Estimates for ideal, clean interfaces

VN (100) [Fm-3m]/MoP2 (111) [Cmc21] by surrogate r2SCAN+rVV10 → work of separation 1.73 J/m²
Cmcm CaTi2O4(010) on P63/mmc WB2(0001) by surrogate r2SCAN+rVV10 → work of separation 3.51 J/m²
NiAs (10-11) [P63/mmc]/NbIr (100) [P4/mmm] by surrogate r2SCAN+rVV10 → work of separation 3.71 J/m²
P6/mmm YB2(10-11) on Fm-3m HoN(100) by surrogate r2SCAN+rVV10 (remark: this method failed a lab check: work of separation) → work of separation 1.93 J/m²
NbN (100) [Fm-3m]/PtAl (100) [P213] by surrogate r2SCAN+rVV10 → work of separation 1.82 J/m²
Cmcm Y3Ge4(001) on Fm-3m Ac(111) by surrogate r2SCAN+rVV10 → work of separation 1.91 J/m²
Pm-3m YbIn(110) on R-3c Ga2O3(01-12) by surrogate r2SCAN+rVV10 (remark: this method failed a lab check: work of separation) → work of separation 1.92 J/m²
Pbcn FeAl3Si2(001) on Pnnm In4Se3(010) by surrogate r2SCAN+rVV10 (remark: this method failed a lab check: work of separation) → work of separation 1.01 J/m²
Im-3m K(110) on Cmcm Nb2B3(010) by surrogate r2SCAN+rVV10 → work of separation 0.73 J/m²
Ge (111) [Fd-3m]/Ba2ZnSb2 (110) [Ibam] by surrogate r2SCAN+rVV10 → work of separation 0.97 J/m²
Pt3Si (110) [C2/m]/ScPt (111) [Pm-3m] by surrogate r2SCAN+rVV10 → work of separation 3.24 J/m²
I4/mmm La2O2Te(103) on R-3m RbYS2(10-14) by surrogate r2SCAN+rVV10 → work of separation 1.05 J/m²
ZnGeN2 (010) [Pna21]/MgGeN2 (010) [Pna21] by surrogate r2SCAN+rVV10 → work of separation 3.86 J/m²
Pm-3n Nb3Ge(111) on P-3m1 CaMg2N2(0001) by surrogate r2SCAN+rVV10 (remark: this method failed a lab check: work of separation) → work of separation 2.41 J/m²
Hg3S2Cl2 (100) [I213]/CsPbCl3 (100) [Pm-3m] by surrogate r2SCAN+rVV10 → work of separation 0.37 J/m²
NbO (100) [Pm-3m]/AgGaS2 (101) [I-42d] by surrogate r2SCAN+rVV10 (remark: this method failed a lab check: work of separation) → work of separation 1.99 J/m²
Pd(001) on Li-ended LiAlO2(101) (γ-LiAlO2 structure) by surrogate r2SCAN+rVV10 (remark: this method failed a lab check: a work of adhesion's change between two substrates) → work of separation 0.85 J/m²
ZnV2O6 (201) [C2/m]/RbNdO2 (0001) [R-3m] by surrogate r2SCAN+rVV10 → work of separation 0.77 J/m²
Ni(001) on YAlO3(100) (orthorhombic perovskite structure) by surrogate r2SCAN+rVV10 (remark: this method failed a lab check: a work of adhesion's change between two substrates) → work of separation 1.81 J/m²
Th (111) [Fm-3m]/Lu2WO6 (001) [P2/c] by surrogate r2SCAN+rVV10 (remark: this method failed a lab check: work of separation) → work of separation 2.67 J/m²
Cmcm HfSi2(001) on P-62m Pd2Si(11-21) by surrogate r2SCAN+rVV10 → work of separation 2.81 J/m²
P4132 Nb3Al2C(100) on I-42d SiO2(001) by surrogate r2SCAN+rVV10 (remark: this method failed a lab check: work of separation) → work of separation 2.71 J/m²
TaN (10-10) [P-62m]/InN (10-10) [P63mc] by surrogate r2SCAN+rVV10 (remark: this method failed a lab check: work of separation) → work of separation 2.89 J/m²
V2GaC (0001) [P63/mmc]/PtTe (0001) [R-3m] by surrogate r2SCAN+rVV10 → work of separation 2.64 J/m²
R-3m KTbS2(0001) on R-3m RbHoS2(11-20) by surrogate r2SCAN+rVV10 → work of separation 0.38 J/m²
P-3c1 Mg4Ta2O9(0001) on C2/m Ga4GeO8(20-1) by surrogate r2SCAN+rVV10 → work of separation 0.81 J/m²
P6422 TaSi2(10-11) on Pnma Fe3C(010) by surrogate r2SCAN+rVV10 → work of separation 4.44 J/m²
Tb (10-11) [P63/mmc]/Co2FeAl (111) [Fm-3m] by surrogate r2SCAN+rVV10 → work of separation 3.97 J/m²
Cr5B3 (112) [I4/mcm]/Mo5Ge3 (110) [I4/mcm] by surrogate r2SCAN+rVV10 → work of separation 4.75 J/m²
P42/mnm CrO2(100) on C2/m Al2O3(100) by surrogate r2SCAN+rVV10 (remark: this method failed a lab check: work of separation) → work of separation 0.8 J/m²
NiGe (011) [Pnma]/PdGa (100) [P213] by surrogate r2SCAN+rVV10 → work of separation 2.07 J/m²
NiMnSb (100) [F-43m]/KTaO3 (100) [Pm-3m] by surrogate r2SCAN+rVV10 (remark: this method failed a lab check: work of separation) → work of separation 1.05 J/m²